Neural-network predictions for known or invented materials.

- Cd(0001) on top of AlF₃(11−20): ML-r²SCAN+rVV10 with HSE06 band edges n-type barrier height 1.11 eV
- SrMgZnV₂ in No. 44: ML-r²SCAN rigidity modulus 26.9 GPa
- a-Tm₀.₇La₀.₃O₁.₅/1L-MoS₂ interface: ML-r²SCAN with hybrid band edges (remark: a learned potential made the glass; this method failed a lab check; 4f levels left out) conduction band offset (insulator relative to the semiconductor) 3.54 eV
- a-B₃₀.₆Na₁₅.₇O₅₃.₇: ML-r²SCAN (remark: a learned potential made the glass) total dielectric constant (electronic + ionic) 5.36
- Zn₂CdSeS₂ in No. 36: ML-DD-RSH-CAM with spin-orbit coupling estimated bandgap energy 3.17 eV
- CaRb₂OsF₈ in No. 10: ML-HSE electronic contribution to the dielectric constant 2.13
- In3CoBi8P10H15 in C2, (22-1) surface: ML-r²SCAN+rVV10 surface energy σ 0.38 J m⁻²
- cubic Cu₃NbS₄(110)/cubic HfO₂(110) heterojunction: ML-r²SCAN+rVV10 with HSE06 band edges Ev(film) - Ev(substrate) 1.78 eV
- ordered BTe₀.₀₆₂₅Se₀.₉₃₇₅ in No. 8: ML-HSE estimated bandgap energy 2.49 eV
- SrZnAsF in No. 129, substitutional Ge impurity at the As site (GeAs): ML-r²SCAN with HSE06 band edges (remark: further charges may be stable) (0/1-) acceptor level above the valence band 0.40 eV
- GeB₂P(01-15) slab in No. 146: ML-r²SCAN vacuum work function 4.91 eV
- Ti₅W₂N₅ in No. 6: ML-r²SCAN+rVV10 rigidity modulus 172 GPa
- Hf₃SnO₈ in No. 3, substitutional F impurity at the O site (FO): ML-HSE (remark: further charges may be stable) (0/1-) acceptor level above the valence band 4.71 eV
- a-In₂₆Sn₁₀.₇Zn₁.₅O₆₁.₈: ML-r²SCAN+rVV10 (remark: a learned potential made the glass) E 113 GPa
- amorphous silicon-arsenic-tellurium (15 at.% Si, 19 at.% As and 66 at.% Te): ML-HSE (remark: a learned potential made the glass) estimated electronic gap not counting tail states 1.48 eV
- La₂WO₆ in No. 159: ML-r²SCANh estimated bandgap energy 4.43 eV
- a-Nb₀.₉Al₀.₁O₂.₄/1L-WSe₂ interface: ML-r²SCAN with hybrid band edges (remark: a learned potential made the glass; this method failed a lab check) conduction band offset (insulator relative to the semiconductor) -0.45 eV
- amorphous germanium-antimony-selenium-sulfur (27 at.% Ge, 26 at.% Sb, 9 at.% Se and 38 at.% S): ML-r²SCAN (remark: a learned potential made the glass) total dielectric constant (electronic + ionic) 19.3
- Pb(001) on top of LaScO₃(010): ML-r²SCAN+rVV10 (remark: this method failed a lab check) separation work 0.94 J m⁻²
- CsNaPuO₄·2H₂O(101) slab in No. 19, from the bulk band edges: ML-r²SCAN ionization potential 5.14 eV
- Pb₂NbO₂(SeO₃)₂Cl in No. 4: ML-DD-RSH-CAM with r²SCAN's spin-orbit coupling estimated bandgap energy 4.37 eV
- Zr₃ZnAl₃(100) slab in No. 4: ML-r²SCAN vacuum work function 3.98 eV
- HfWCo₄B₄ in No. 123: ML-r²SCAN rigidity modulus 188 GPa
- NdIr4B4 in P42/n: ML-r²SCAN rigidity modulus 84 GPa
- TiPt2Mn in I4/mmm, (114) surface: an ML model of the study of adsorption in HSE06+D4 (starting from r²SCAN's structures) E_ads(O) from HSE06+D4 -1.34 eV
- LaMg₂Sn₂ in No. 123: ML-r²SCAN bare plasma frequency ωpl 4.15 eV
- Zn₂BaMoN₄ in No. 82: ML-r²SCAN optical dielectric constant calculated with r2SCAN 7.05
- Pm-3n Mo3Ga(110) on Fm-3m LaH2(110): ML-r²SCAN+rVV10 (remark: this method failed a lab check) ideal work of separation (W_sep) 2.60 J m⁻²
- Sr3ZnTi4O12 in C2: ML-r²SCAN conduction-band effective mass 1.23 mₑ
- Si₁₋ₓGeₓ (x = 0.25)/Si₁₋ₓGeₓ (x = 0.3125) heterostructure (substrate: Si₀.₇₅Ge₀.₂₅(001)): ML-HSE06+SOC (remark: this method failed a lab check) Ec(second layer) - Ec(first layer) 0.05 eV
- amorphous Si51Al45Ti4 oxide: an ML model of a learned potential density 2.45 g/cm³
- KTaₓNb₁₋ₓO₃ (x = 0.75)/KNbO₃ heterostructure (substrate: KTaO₃(001)): an ML model of a dielectric-dependent hybrid+SOC (remark: this method failed a lab check) Ec(second layer) - Ec(first layer) -0.43 eV